A fitted model's guesses for possibly hypothetical materials (not simulated directly)

## K$_{6}$GeTeS$_{6}$ [Pnma, no. 62], (0 1 0) surface
ML-r2SCAN+rVV10 results
ionization potential: 3.48 eV

## GdSI [Pca2$_{1}$, no. 29], (0 1 0) surface
ML-r2SCAN+rVV10 results
ionization potential: 6.67 eV

## ordered CdTe$_{0.25}$Se$_{0.75}$ [P$\bar{1}$, no. 2], (1 0 $\bar{2}$) surface
ML-r2SCAN+rVV10 results
ionization potential: 5.81 eV

## Ca2Ga2Se5 [Pbca], (100) surface
ML-r2SCAN+rVV10 results
ionization potential: 5.36 eV